Surrogate-model predictions for known or invented materials (not calculations).

crystal	space group	theory	r2SCAN-calculated gap in the absence of spin-orbit effects [eV]
Th(NH3)F4	P-1	ML-r2SCAN meta-GGA	6.84
AgScF4	I41md	ML-r2SCAN meta-GGA	3.00
OsSc4Cl4	C2/c	ML-r2SCAN meta-GGA	0.97
Cd2NaCs3Cl8	P-3m1	ML-r2SCAN meta-GGA	4.58
CaNaCsO2	C2/m	ML-r2SCAN meta-GGA	3.08
Ca4SbNSe	Cmcm	ML-r2SCAN meta-GGA	1.10
BaSr2TiZnWO9	P63mc	ML-r2SCAN meta-GGA	3.27
Pd4AgSc4Na3Se12	P212121	ML-r2SCAN meta-GGA	0.70
Sn2PbCa3O9	Pccn	ML-r2SCAN meta-GGA	2.00
Bi16Sn7La8BaTe48	P21/c	ML-r2SCAN meta-GGA	0.54
NaLiZn2Br2Cl4	P-1	ML-r2SCAN meta-GGA	4.48
C11H14O3	P1	ML-r2SCAN meta-GGA	3.88